{"formula": "Ag2Y2TeS3", "sg": "No. 8", "xc": "ML-DFT (r2SCAN)", "electron polaron stabilization energy [meV]": 36}
{"formula": "Li2Ga2SiS6", "sg": "Cc", "xc": "ML-DFT (r2SCAN)", "electron polaron stabilization energy [meV]": 64}
{"formula": "In5AgTe4Se4", "sg": "No. 111", "xc": "ML-r2SCAN+rVV10 and r2SCAN", "electron polaron stabilization energy [meV]": 5}
{"formula": "BaSr2Y6O12", "sg": "P-6", "xc": "ML-DFT (r2SCAN)", "electron polaron stabilization energy [meV]": 211}
{"formula": "Ta3SeI7", "sg": "No. 156", "xc": "ML-r2SCAN+rVV10 and r2SCAN", "electron polaron stabilization energy [meV]": 9}
{"formula": "Al3LaMgO7", "sg": "No. 35", "xc": "ML-DFT (r2SCAN)", "electron polaron stabilization energy [meV]": 156}
{"formula": "B2TiMoO8", "sg": "No. 82", "xc": "ML-DFT (r2SCAN)", "electron polaron stabilization energy [meV]": 329}
{"formula": "BiAl2As3O12", "sg": "No. 2", "xc": "ML-DFT (r2SCAN)", "electron polaron stabilization energy [meV]": 222}
{"formula": "Ni2Ti3O8", "sg": "C2/m", "xc": "ML-DFT (r2SCAN)", "electron polaron stabilization energy [meV]": 228}
{"formula": "GaAgSe2", "sg": "No. 122", "xc": "ML-r2SCAN+rVV10 and r2SCAN", "electron polaron stabilization energy [meV]": 6}
{"formula": "SrY6Si3B6O24F2", "sg": "P3m1", "xc": "ML-DFT (r2SCAN)", "electron polaron stabilization energy [meV]": 219}
{"formula": "Hf(CO3)2", "sg": "P4/m", "xc": "ML-DFT (r2SCAN)", "electron polaron stabilization energy [meV]": 239}